Estimated by a model fitted to DFT

Im-3m Li(111) on Pbcn MgNb2O6(100) by ML-r2SCAN+rVV10 (remark: this method failed a lab check: work of separation) → work of separation per unit area 2.1 J m⁻²
CoSn (10$\bar{1}$0) on a Pt$_3$Ge (211) substrate by ML-r2SCAN+rVV10 → work of separation per unit area 3.2 J m⁻²
Sn (101) on a MgH$_2$ (110) substrate by ML-r2SCAN+rVV10 (remark: this method failed a lab check: work of separation) → work of separation per unit area 0.54 J m⁻²
Re (10$\bar{1}$0) on a Ta$_2$Te$_3$ (20$\bar{1}$) substrate by ML-r2SCAN+rVV10 → work of separation per unit area 1.41 J m⁻²
ZrSi$_2$ (001) on a SnS$_2$ (0001) substrate by ML-r2SCAN+rVV10 (remark: this method failed a lab check: work of separation) → work of separation per unit area 1.56 J m⁻²
VTc (110) on an Ac (111) substrate by ML-r2SCAN+rVV10 → work of separation per unit area 3.03 J m⁻²
I41/amd TiO2(101) on Fm-3m Na2Te(110) by ML-r2SCAN+rVV10 → work of separation per unit area 0.68 J m⁻²
ZrTe$_5$ (021) on an Au (111) substrate by ML-r2SCAN+rVV10 → work of separation per unit area 0.82 J m⁻²